# Neural-network predictions for known or invented materials

1. trigonal AlFe₂N₃ [P3m1]: ML-HSE06 ε∞ 7.76